Machine-learning estimates, not calculations

Tl(0001)/TaN-terminated Ta2N(−12−11) (ε-Fe2N type) interface by surrogate r2SCAN+rVV10 (remark: this method has passed no lab check, and failed one on pairs that react) -> ideal work of separation (W_sep) 1.7 J/m²
Fm-3m TiN(100) on P63/mmc BaAgP(0001) by surrogate r2SCAN+rVV10 (remark: this method failed a lab check: work of separation) -> separation work 0.4 J/m²
Au(111) on BiOCl(001) (matlockite structure) by surrogate r2SCAN+rVV10 (remark: this method failed a lab check: a work of adhesion's change between two substrates) -> ideal work of separation (W_sep) 0.4 J/m²
film of cubic Na3OCl(100) on cubic Rb2PtCl6(100) by surrogate r2SCAN+rVV10 -> separation work 0.4 J/m²
film of cubic TiC(100) on orthorhombic TlF3(010) by surrogate r2SCAN+rVV10 (remark: this method failed a lab check: work of separation) -> separation work 2.5 J/m²
film of cubic FeCo(110) on cubic InP(110) by surrogate r2SCAN+rVV10 (remark: this method failed a lab check: work of separation) -> separation work 2.6 J/m²
film of monoclinic In2Si2O7(010) on orthorhombic P(010) by surrogate r2SCAN+rVV10 -> separation work 0.6 J/m²
R-3m Cs2O(10-14) on P42/mnm MnO2(100) by surrogate r2SCAN+rVV10 -> separation work 0.9 J/m²
Cu3Au(111)/Na2O(110) (antifluorite type) interface by surrogate r2SCAN+rVV10 (remark: this method failed a lab check: a work of adhesion's change between two substrates) -> ideal work of separation (W_sep) 1.1 J/m²
film of orthorhombic KAuO2(010) on cubic CdS(100) by surrogate r2SCAN+rVV10 -> separation work 0.6 J/m²
Pnma Ru2Si(001) on I4/mmm Pt2Si(101) by surrogate r2SCAN+rVV10 -> separation work 3.1 J/m²
W(110)/Ta-terminated TaB2(0001) (aluminium diboride type) interface by surrogate r2SCAN+rVV10 (remark: this method has passed no lab check, and failed one on pairs that react) -> ideal work of separation (W_sep) 5.9 J/m²
film of cubic YZn(100) on tetragonal CuAl2(110) by surrogate r2SCAN+rVV10 -> separation work 2.8 J/m²
film of cubic TbHg(111) on rhombohedral CaCO3(0001) by surrogate r2SCAN+rVV10 (remark: this method failed a lab check: work of separation) -> separation work 1.3 J/m²
Pmc21 AlInN2(100) [wurtzite (11-20)] on Fm-3m AgCl(110) by surrogate r2SCAN+rVV10 -> separation work 1.4 J/m²
film of monoclinic NbTe2(20-1) on cubic ScAl3(111) by surrogate r2SCAN+rVV10 -> separation work 0.9 J/m²
I41/amd Mo2N(001) on Fm-3m LiF(100) by surrogate r2SCAN+rVV10 (remark: this method failed a lab check: work of separation) -> separation work 0.7 J/m²
film of orthorhombic Te2SO7(110) on orthorhombic BeAl2O4(100) by surrogate r2SCAN+rVV10 -> separation work 1.2 J/m²
Pd(111)/N-terminated TaN(0001) (tungsten carbide structure) interface by surrogate r2SCAN+rVV10 (remark: this method has passed no lab check, and failed one on pairs that react) -> ideal work of separation (W_sep) 2.5 J/m²
Ag(001)/Ga2O3(11−20) (corundum structure) interface by surrogate r2SCAN+rVV10 (remark: this method failed a lab check: a work of adhesion's change between two substrates) -> ideal work of separation (W_sep) 1.1 J/m²
C2/m NbTe2(20-1) on Fm-3m K2Se(111) by surrogate r2SCAN+rVV10 (remark: this method failed a lab check: work of separation) -> separation work 0.3 J/m²
Pb(001) on LaAlO3(11−20) (rhombohedral perovskite structure) by surrogate r2SCAN+rVV10 (remark: this method failed a lab check: a work of adhesion's change between two substrates) -> ideal work of separation (W_sep) 0.5 J/m²
film of hexagonal Ta3AlC2(0001) on cubic ErSb(100) by surrogate r2SCAN+rVV10 -> separation work 2.6 J/m²
film of orthorhombic CuTe(001) on cubic AlAs(110) by surrogate r2SCAN+rVV10 (remark: this method failed a lab check: work of separation) -> separation work 0.2 J/m²